Estimates from a network trained on simulations for known or invented materials

Compound	Symmetry	Theory	Root-mean-square Fermi velocity [×10⁵ m/s]
Sr3CaAg4As4	P4/mmm	ML-r2SCAN	4.07
SrCa$_2$Al$_2$	#12	ML-r2SCAN	3.40
CaYS2	P4/mmm	ML-r2SCAN	8.3
Sr6Nb7Cu6C11	Ama2	ML-r2SCAN	2.61
Na$_6$Mn$_3$Tl$_2$Fe$_4$O$_{24}$	#150	ML-r2SCAN+U	1.26
Fe3Co4Si	P4/mmm	ML-r2SCAN	7.19
RuCo$_2$	#71	ML-r2SCAN	4.25
Sr$_2$In$_4$Ge$_3$Al	#26	ML-r2SCAN	6.35
Sr$_2$Y$_6$Al$_2$CuSi$_4$	#99	ML-r2SCAN	2.66
YMg$_5$Au$_2$	#71	ML-r2SCAN	7.29
ScFe	#221	ML-r2SCAN	3.81
RhPt$_3$Ge$_4$	#6	ML-r2SCAN	6.30